Output of a DFT surrogate (not simulated directly)

| Formula | Theory | Remark | Zero-frequency dielectric constant |
|---|---|---|---|
| a-(Nb₂O₅)₀.₇₇(Al₂O₃)₀.₂₃ | ML-r2SCAN | a learned potential made the glass | 18 |